Estimated by a model fitted to DFT

compound & functional & remark & work of separation [J/m²] \\
\hline
tetragonal Hf$_3$Ge$_2$(100)/tetragonal ZrSiSe(001) & estimated r2SCAN+rVV10 & - & 1.75 \\
CaCu5-type ThIr$_5$(10$\bar{1}$0)/orthorhombic SiSe$_2$(010) & estimated r2SCAN+rVV10 & this method failed a lab check: work of separation & 1.83 \\
Zn(0001) on top of B-terminated ReB$_2$(0001) (rhenium diboride structure) & estimated r2SCAN+rVV10 & this method has passed no lab check, and failed one on pairs that react & 1.21 \\
bcc Ra(110)/tetragonal InGaAs$_2$(100) [zincblende (110)] & estimated r2SCAN+rVV10 & this method failed a lab check: work of separation & 1.16 \\